Estimates for ideal, clean interfaces

ML-predicted r2SCAN+rVV10 gives TaN(101̄1) (P6̄m2)/VB(010) a work of separation of 4.6 J/m².

ML-predicted r2SCAN+rVV10 predicts that MgPd(110)/SrGa₄O₇(001) (remark: this method failed a lab check: work of separation) has a work of separation of 1.66 J/m².

ML-predicted r2SCAN+rVV10 gives NiAl(110) deposited on Ga₂O₃(0001) (corundum structure) (remark: this method failed a lab check: a work of adhesion's change between two substrates) a work of separation of 1.44 J/m².

ML-predicted r2SCAN+rVV10 gives P21/c LaTaO4(100) on Ia-3 Y2O3(110) a work of separation of 2.43 J/m².

ML-predicted r2SCAN+rVV10 gives Y₄C₅(100)/Bi₂O₂S(110) (remark: this method failed a lab check: work of separation) a work of separation of 1.71 J/m².

ML-predicted r2SCAN+rVV10 gives FeAl₃Si₂(001)/Be(101̄0) a work of separation of 2.47 J/m².

ML-predicted r2SCAN+rVV10 gives P42/mnm TaO2(110) on Pm-3m LuMg(110) a work of separation of 2.59 J/m².

ML-predicted r2SCAN+rVV10 predicts that P42/mnm IrO2(110) on Pm-3m ScPt(110) has a work of separation of 4.12 J/m².